{"compound": "Al7As14In7LiP3", "space_group": "P21/c, No. 14", "system": "point defect As_i, in the growth that favours it most", "method": "ML-r2SCAN with HSE06 band edges", "remark": "further charges may be stable", "formation energy at the VBM for charge state 0 [eV]": 2.1}
{"compound": "CuAlZrSe3", "space_group": "Cmcm", "system": "Al vacancy, in the growth that favours it most", "method": "ML-r2SCAN with HSE06 band edges", "remark": "further charges may be stable", "formation energy at the VBM for charge state 0 [eV]": 0.8}
{"compound": "Al5As3O3", "space_group": "Pmm2, No. 25", "system": "point defect As_i, in the growth that favours it most", "method": "ML-r2SCAN with HSE06 band edges", "remark": "further charges may be stable", "formation energy at the VBM for charge state 0 [eV]": 2.7}
{"compound": "Sr3Y2UP6", "space_group": "C2/m", "system": "P on U's site, in the growth that favours it most", "method": "ML-r2SCAN+rVV10 with HSE06 band edges", "remark": "further charges may be stable", "formation energy at the VBM for charge state 0 [eV]": 2.9}
{"compound": "beryllium selenide", "space_group": "F-43m, No. 216", "system": "point defect C_Se, in the growth that favours it most", "method": "ML-r2SCAN with HSE06 band edges", "remark": "further charges may be stable", "formation energy at the VBM for charge state 0 [eV]": 4.0}
{"compound": "BiIrSe", "space_group": "Pbca, No. 61", "system": "point defect Vac_Se, in the growth that favours it most", "method": "ML-r2SCAN+rVV10 with HSE06 band edges", "remark": "further charges may be stable", "formation energy at the VBM for charge state 0 [eV]": 2.5}
{"compound": "AlAsSeZn", "space_group": "R3m, No. 160", "system": "point defect Se_As, in the growth that favours it most", "method": "ML-r2SCAN with HSE06 band edges", "remark": "further charges may be stable", "formation energy at the VBM for charge state 0 [eV]": 1.5}
{"compound": "TiSnO4", "space_group": "I41md", "system": "N on O's site, in the growth that favours it most", "method": "ML-r2SCAN with HSE06 band edges", "remark": "further charges may be stable", "formation energy at the VBM for charge state 0 [eV]": 3.0}
{"compound": "MnNa10PtSbSe16W", "space_group": "Pnc2, No. 30", "system": "point defect W_Se, in the growth that favours it most", "method": "ML-r2SCAN+rVV10 with HSE06 band edges", "remark": "further charges may be stable", "formation energy at the VBM for charge state 0 [eV]": 5.2}
{"compound": "Y2GeO5", "space_group": "P21/c", "system": "Y vacancy, in the growth that favours it most", "method": "ML-r2SCAN with HSE06 band edges", "remark": "further charges may be stable", "formation energy at the VBM for charge state 0 [eV]": 5.4}
{"compound": "triclinic CoTm₃O₆", "space_group": "P1̄, No. 2", "system": "cobalt antisite on the thulium site, at the allowed chemical potentials that minimize its formation energy", "method": "ML-r2SCAN with HSE06 band edges", "remark": "further charges may be stable", "formation energy at the VBM for charge state 0 [eV]": 1.3}
{"compound": "Ag3K3N2", "space_group": "R-3m, No. 166", "system": "point defect C_N, in the growth that favours it most", "method": "ML-r2SCAN+rVV10 with HSE06 band edges", "remark": "further charges may be stable", "formation energy at the VBM for charge state 0 [eV]": 3.8}